Surrogate-model predictions for known or invented materials (not calculations):

Zn$_4$TeSe$_3$ in I-42m, no. 121; ML-DFT (r2SCAN); hole effective mass m$_p$*: 0.61 m_0